Estimated by a model fitted to DFT

Formula	Method	Remark	Ideal work of separation [J/m^2]
Pnnm Pd2B(110) on Fm-3m BaS(100)	estimated r²SCAN+rVV10	this method failed a lab check: work of separation	1.12
chromium dioxide (100) deposited on ScPt3 (100)	estimated r²SCAN+rVV10	-	2.61
indium phosphide (110) deposited on nickel chloride (0001)	estimated r²SCAN+rVV10	-	0.22
nickel monoaluminide (110) on top of alumina (01−12) (corundum type)	estimated r²SCAN+rVV10	this method failed a lab check: a work of adhesion's change between two substrates	1.19
Pnma Ni3B(010) on P6/mmm YCu5(0001)	estimated r²SCAN+rVV10	-	4.47
rock-salt niobium nitride (100) deposited on LaCuO3 (11-20)	estimated r²SCAN+rVV10	-	4.44
holmium (0001) deposited on RbHoS2 (11-20)	estimated r²SCAN+rVV10	this method failed a lab check: work of separation	1.35
Cmcm TiSi2(021) on Fm-3m LiI(111)	estimated r²SCAN+rVV10	this method failed a lab check: work of separation	0.42